Estimated by a model fitted to DFT

## Im-3m Fe(110) on Pnma SrCaSi(100)
ML-estimated r²SCAN+rVV10 results
remark: this method failed a lab check: work of separation
W_sep: 1.22 J/m^2

## P6_3/mmc Sm(0001) on Pm-3m MgAu(100)
ML-estimated r²SCAN+rVV10 results
W_sep: 2.78 J/m^2